Rough figures, taken from calculations and perturbed at random.

For the relative energy when substituting for Si in the first Si atomic layer (main interface site = 0) of Pb_Ge or Pb_Si at the Si0.75Ge0.25/Si(110) interface (2D concentration of 1.19×10¹⁴ atoms per cm²) (remark: the alloy is an ordered stand-in), approximate DFT-HSE06 yields 0.0 eV.
In the approximate DFT-HSE06 description of the (C(O) + Mg(Hf)) complex in ordered Hf0.5Zr0.5O2 (Pc, modeled as an ordered alloy), the metastable (+3/+2) thermodynamic transition level below the conduction band edge is 4.28 eV.
With the approximate PBE0 functional, the pairing energy (energy cost of separating the pair) for Lu(Hf)[-1] + N(O)[+3] ⇌ (Lu(Hf)–N(O))[+2] for Lu on Hf's site next to N on O's site in monoclinic HfO2 (P21/c) (remark: the host may rearrange around Lu_Hf–N_O(+2); the host may rearrange around N_O(+3)) works out to 1.29 eV.
If you need the segregation energy from bulk Si for Ga_Ge or Ga_Si at the Si0.75Ge0.25/Si(110) interface (2D concentration of 0.6×10¹⁴ atoms per cm²) (remark: the alloy is an ordered stand-in), approximate DFT-r2SCAN gives -0.09 eV.
For the metastable (-3/-4) thermodynamic transition level above the valence band edge of the (C(Al) + Mg(Al)) complex in alpha-Al2O3 (remark: C_Al–Mg_Al(-4) has rearranged away from the named sites; the host may rearrange around C_Al–Mg_Al(-4); C_Al–Mg_Al(-4) may not be converged), approximate DFT-HSE06 yields about 6.54 eV.
What does approximate DFT-r2SCAN give for the ΔEm for 3D migration of interstitial fluorine (F(i)) diffusion in ordered zinc-blende Si0.5Ge0.5 (1- charge state)? 0.8 eV.
If you need the segregation energy per defect for a Σ27(115) copper grain boundary with sulfur replacing the host atom at the spacious site in a cell enlarged by a factor of 2, approximate r²SCAN (Ansatz, on a learned potential's structure, mesh ang: 45) gives -0.28 eV.
For reference, the approximate DFT-r2SCAN energy change on moving the impurity from the main interface site to the Ge site in the bulk of Si0.75Ge0.25 for S in place of Ge or Si at the interface of Si0.75Ge0.25 on Si(110) (1.19×10¹⁴ per cm²) (remark: the alloy is an ordered stand-in) is about -0.03 eV.
Approximate HSE06 with spin–orbit coupling valence band lineup (InAs measured from Al0.4375Ga0.5625As0.0625Sb0.9375) for the InAs–Al0.4375Ga0.5625As0.0625Sb0.9375 heterointerface on a (001) InAs substrate: -0.58 eV.
Approximate DFT-HSE06 (0/-1) thermodynamic transition level below the conduction band edge for the (F(O) + Ge(Y)) complex in cubic Y2O3: about 1.20 eV.
The (+1/-1) thermodynamic transition level above the valence band edge for the (F(O) + Hf(Si)) complex in α-quartz SiO2 (P3_221), according to approximate PBE0, is about 5.2 eV.
For a system consisting of the S-for-Si substitution at plane 3, site 1 (4-fold coordinated by Si) in wide sample 7 of the a-Ti0.50Si0.50-on-Si contact, the approximate r²SCAN (VASP, unrelaxed) segregation energy E_seg from the bulk is about -1.07 eV.
